A fitted model's guesses for materials that may not exist (not first-principles results).

Q: What does ML-r²SCAN give for triclinic Ta₃B₅Os₃Pd₂W₃ (space group No. 1)?
A: The estimated energy band gap is 0.00 eV.

Q: What does ML-r2SCAN+rVV10 give for MoSi₂N₄ monolayer/Ni(111)?
A: The work per unit area to rigidly separate the interface is 0.52 J m-2.

Q: What does ML-RPBE give for the (112) surface plane of tetragonal Ru₄VZr₅ (space group No. 123)?
A: The Ead of O using RPBE is -2.50 eV.

Q: What does ML-r²SCAN give for a neutral vacancy on the Rh sublattice (VRh) in monoclinic AgRh₂Sr₄ (space group No. 8) (under rhodium-rich conditions)?
A: The E_form is 0.33 eV.